Machine-learning estimates, not calculations

According to ML-estimated r2SCAN+rVV10, C2/m Ga2O3(100) on I-42d MgSiAs2(001) has a work per unit area to separate the interface into two free surfaces of 0.53 J m-2.

According to ML-estimated r2SCAN+rVV10, Ba2Nb5O9(001)/cubic C(100) (remark: this method failed a lab check: work of separation) has a work per unit area to separate the interface into two free surfaces of 3.25 J m-2.

According to ML-estimated r2SCAN+rVV10, Sr(001) bonded to Mg-ended MgB2(0001) (aluminium diboride type) (remark: this method has passed no lab check, and failed one on pairs that react) has a reversible work per unit area to separate the interface into two free surfaces of 0.99 J m-2.

According to ML-estimated r2SCAN+rVV10, AgMg(110) bonded to NbC(001) (rock salt type) (remark: this method has passed no lab check, and failed one on pairs that react) has a reversible work per unit area to separate the interface into two free surfaces of 1.58 J m-2.

At the ML-estimated r2SCAN+rVV10 level, LuRh2(111)/CaAl4O7(100) (remark: this method failed a lab check: work of separation) shows a work per unit area to separate the interface into two free surfaces of 1.78 J m-2.

At the ML-estimated r2SCAN+rVV10 level, NbBO4(100)/AgScO2(0001) shows a work per unit area to separate the interface into two free surfaces of 0.93 J m-2.

At the ML-estimated r2SCAN+rVV10 level, Nb5Te4(110)/Nb3Au(100) shows a work per unit area to separate the interface into two free surfaces of 1.86 J m-2.

At the ML-estimated r2SCAN+rVV10 level, MoP(0001)/YCu5(11-21) shows a work per unit area to separate the interface into two free surfaces of 3.76 J m-2.

According to ML-estimated r2SCAN+rVV10, TiAl(110)/AlInP2(112) [zincblende (110)] (remark: this method failed a lab check: work of separation) has a work per unit area to separate the interface into two free surfaces of 1.88 J m-2.

According to ML-estimated r2SCAN+rVV10, P63/mcm Ti5Si3(0001) on P-6m2 GaSe(0001) (remark: this method failed a lab check: work of separation) has a work per unit area to separate the interface into two free surfaces of 1.2 J m-2.

At the ML-estimated r2SCAN+rVV10 level, Ta2Si(112)/SnNb2O6(001) (remark: this method failed a lab check: work of separation) shows a work per unit area to separate the interface into two free surfaces of 2.46 J m-2.

According to ML-estimated r2SCAN+rVV10, Ti3AlC2(0001)/Ti6Ge5(110) has a work per unit area to separate the interface into two free surfaces of 4.02 J m-2.